Estimated by a model fitted to DFT

ML-estimated HSE run on wurtzite gallium nitride (P63mc), complex formed by an interstitial Ni atom and an interstitial vanadium atom (remark: shallow levels aren't counted) finished: transition level above valence band (+2/+1) = 1.98 eV
ML-HSE run on monoclinic hafnia, nearest-neighbor Li_Hf–Si_O pair (remark: shallow levels aren't counted) finished: transition level above valence band (+3/+1) = 2.37 eV
ML-estimated HSE run on sinoite (disilicon dinitride oxide), nearest-neighbor Se_N–Mn_i pair finished: binding energy (positive if they attract) (Fermi level at the conduction band's bottom) = -0.19 eV
ML-predicted HSE run on cubic yttria (Ia-3), nearest-neighbor P_O–Va_O pair (remark: shallow levels aren't counted) finished: transition level above valence band (+1/0) = 3.83 eV